Output of a DFT surrogate (not first-principles results)

With ML-r2SCAN+rVV10, we obtain for P63/mmc Nd(0001) on Cmcm TaB(010) (remark: this method failed a lab check) a work of separation of 3.55 J/m2.
With ML-r2SCAN+rVV10, we obtain for Pm-3m NiAl(110) on Pm-3m Ca3SnO(100) (remark: this method failed a lab check) a work of separation of 1.37 J/m2.
With ML-r2SCAN+rVV10, we obtain for Si3Ge(112) [diamond structure (110)] grown on Y5Si3(0001) (remark: this method failed a lab check) a work of separation of 2.51 J/m2.
With ML-r2SCAN+rVV10, we obtain for ThSe(100) grown on LaMg2(100) (remark: this method failed a lab check) a work of separation of 1.28 J/m2.